crystal; method; remark; Ec(In0.125Al0.125Ga0.75N) - Ec(In0.1875Al0.6875Ga0.125N) [eV]
In0.1875Al0.6875Ga0.125N/In0.125Al0.125Ga0.75N on GaN(0001); ML-HSE06 + spin-orbit coupling; this method failed a lab check; -0.45